Surrogate-model predictions

Calculations on P63mc ZnO(10-10) on R-3 NiTiO3(10-11) with ML-predicted r²SCAN+rVV10 yield a work of separation of 1.7 J/m².
Calculations on a film of hexagonal LaZn5(0001) on cubic RbF(100) with ML-predicted r²SCAN+rVV10 (remark: this method failed a lab check: work of separation) yield a work of separation of 0.6 J/m².
With ML-predicted r²SCAN+rVV10, we obtain for R-3 CaSnO3(01-12) on F-43m CdS(110) a work of separation of 0.7 J/m².
Calculations on a film of orthorhombic YGe(001) on face-centered cubic Al(100) with ML-predicted r²SCAN+rVV10 yield a work of separation of 1.7 J/m².
With ML-predicted r²SCAN+rVV10, we obtain for a film of orthorhombic Ti3B4(001) on hexagonal NiSb(0001) a work of separation of 4.2 J/m².
With ML-predicted r²SCAN+rVV10, we obtain for a film of cubic NiAl(111) on cubic Si(111) (remark: this method failed a lab check: work of separation) a work of separation of 3.9 J/m².
Calculations on a film of trigonal TiSe2(0001) on cubic ErSb(100) with ML-predicted r²SCAN+rVV10 yield a work of separation of 0.7 J/m².
With ML-predicted r²SCAN+rVV10, we obtain for a film of rhombohedral MoB2(01-12) on hexagonal CdSe(11-20) (remark: this method failed a lab check: work of separation) a work of separation of 1.4 J/m².
Calculations on Fm-3m ThP(100) on Fm-3m AgBr(100) with ML-predicted r²SCAN+rVV10 (remark: this method failed a lab check: work of separation) yield a work of separation of 1.5 J/m².
Calculations on a film of rhombohedral Sr2NBr(10-11) on cubic NaCl(100) with ML-predicted r²SCAN+rVV10 yield a work of separation of 0.4 J/m².
With ML-predicted r²SCAN+rVV10, we obtain for P-3m1 Er2O2Se(01-11) on Pbca ZnAs(001) a work of separation of 0.7 J/m².
Calculations on I-42m Ag2ZnSnS4(103) on Pna21 CdP2(100) with ML-predicted r²SCAN+rVV10 yield a work of separation of 0.8 J/m².